{"compound": "ZnGa₂Se₄ (zinc selenogallate)", "space_group": "No. 82", "method": "ML-r²SCANh", "remark": "without LO-TO splitting", "highest zone-center phonon [cm-1]": 258}
{"compound": "Ba₃Cu", "space_group": "No. 63", "method": "ML-r2SCAN", "remark": "without LO-TO splitting", "highest zone-center phonon [cm-1]": 121}
{"compound": "Ni3PaO6", "space_group": "R3", "method": "ML-r²SCAN+U", "remark": "without LO-TO splitting", "highest zone-center phonon [cm-1]": 654}
{"compound": "LiFeF₄", "space_group": "No. 14", "method": "ML-r²SCAN+U", "remark": "without LO-TO splitting", "highest zone-center phonon [cm-1]": 606}
{"compound": "Mn₃GaTiSe₈", "space_group": "No. 160", "method": "ML-r2SCAN", "remark": "without LO-TO splitting", "highest zone-center phonon [cm-1]": 282}
{"compound": "BeCdSi₂Y₄", "space_group": "No. 1", "method": "ML-r2SCAN", "remark": "without LO-TO splitting", "highest zone-center phonon [cm-1]": 440}
{"compound": "Zr4TaSb7", "space_group": "C2/m", "method": "ML-HSE06", "remark": "without LO-TO splitting", "highest zone-center phonon [cm-1]": 238}
{"compound": "CdNiMo₂O₈", "space_group": "No. 160", "method": "ML-r²SCAN+U", "remark": "without LO-TO splitting", "highest zone-center phonon [cm-1]": 969}
{"compound": "Ag₂AlSbS₄", "space_group": "No. 1", "method": "ML-r²SCANh", "remark": "without LO-TO splitting", "highest zone-center phonon [cm-1]": 448}
{"compound": "Hg₄Ga₂Te₆IBr", "space_group": "No. 1", "method": "ML-r²SCAN+rVV10", "remark": "without LO-TO splitting", "highest zone-center phonon [cm-1]": 215}
{"compound": "CdMn₃Si₂O₈", "space_group": "No. 31", "method": "ML-r²SCAN+U", "remark": "without LO-TO splitting", "highest zone-center phonon [cm-1]": 979}
{"compound": "SrCa2As2", "space_group": "P-3m1", "method": "ML-r2SCAN", "remark": "without LO-TO splitting", "highest zone-center phonon [cm-1]": 211}
{"compound": "BaCu₂(AsO₄)₂", "space_group": "No. 14", "method": "ML-r2SCAN", "remark": "without LO-TO splitting", "highest zone-center phonon [cm-1]": 876}
{"compound": "Fr₃Tl₆Si₄F₂₅", "space_group": "No. 1", "method": "ML-r2SCAN", "remark": "without LO-TO splitting", "highest zone-center phonon [cm-1]": 795}
{"compound": "Ca23Hf4SnO32", "space_group": "Amm2", "method": "ML-r2SCAN", "remark": "without LO-TO splitting", "highest zone-center phonon [cm-1]": 631}
{"compound": "InV3O7", "space_group": "Fmm2", "method": "ML-r²SCAN+U", "remark": "without LO-TO splitting", "highest zone-center phonon [cm-1]": 810}